All values below are estimates from a machine-learned model of what the named method would give, not calculations or measurements. Some random noise has been added.

Entry for the 1NN complex of one Te atom in place of a host Ge atom with a single Cr atom replacing Ge in Ge (Fd-3m): estimated HSE06 binding energy (neutral pair relative to its separate neutral parts, positive if bound) = about 2.0 eV.
We consider a defect pair in silicon with one Fe atom in an interstitial position next to the Cd-on-Si substitution (remark: all defects neutral), for which the estimated HSE06 defect-pair binding energy is 1.45 eV.
Applied to the complex formed when an interstitial Au atom joins a vacancy whose nearest neighbours include two Zn in Si, estimated HSE06 gives the neutral-interstitial binding energy as 4.47 eV.
If estimated HSE06 is used for the vacancy-dopant cluster C2MgV in germanium (remark: all defects neutral), the resulting cumulative binding energy is 2.1 eV.
The predicted incremental binding energy (separate cluster and interstitial minus the combined complex, all neutral) for the vacancy-dopant cluster InV in Si with one Zr atom in an interstitial position attached, using estimated HSE06, is 2.7 eV.
With exchange and correlation described by estimated HSE06, the interstitial binding energy (relative to the existing neutral cluster and a distant neutral interstitial, positive if bound) for an extra Pt atom between lattice sites attached to the vacancy-centred C2V cluster in Ge (Fd-3m) is 4.00 eV.
In the case of Re at a site normally held by Si next to an interstitial Au atom in SiGe (F-43m) (remark: all defects neutral), the binding energy from estimated HSE06 is 1.5 eV.
At the estimated HSE06 level, the neutral-pair binding energy for the 1NN complex of Nb at a site normally held by Ge with one vanadium atom in an interstitial position in Ge is 2.1 eV.
The entry for a single Hf atom replacing Si as a nearest neighbour of the Br_Ge substitutional defect in SiGe, ordered as zinc blende (the real alloy is random) records the estimated HSE06 defect binding energy (pair and separate parts all uncharged, positive means bound) as about 2.2 eV.
